Surrogate-model predictions

| Compound | Case | Functional | Result |
|---|---|---|---|
| 4H-silicon carbide | substitutional Sc impurity at the Si site neighboring a substitutional Pt impurity at the Si site (Sc_Si–Pt_Si) | ML-predicted HSE06 | binding energy (positive if they attract) (between neutral defects) 0.57 eV |
| m-hafnium dioxide | Cu at an interstitial site neighboring a vacancy on the O sublattice (Cu_i–V_O) | ML-estimated HSE06 | binding energy (positive if they attract) (Fermi level at the host's own trapped hole's level) -1.09 eV |